Machine-learning estimates for known or invented materials (not calculations).

Compound  Space group  Method  Predicted E_g [eV]
Zr4CaO4  P2/m  ML-r²SCAN  0.0
VNa3OSe3  P-1  ML-r2SCAN+rVV10  1.6
ScMgSn  P63/mmc  ML-r²SCAN  0.0
Hf4Y2BaTe12  C2/m  ML-r²SCAN  0.8
InNi3Ta  C2/c  ML-r²SCAN  0.0
SbPt  P4/mmm  ML-r²SCAN  0.0
MgLaBaAsO6  P42/mmc  ML-r2SCAN+rVV10  3.5
ScNpLiTe2S2  Pba2  ML-r²SCAN  0.6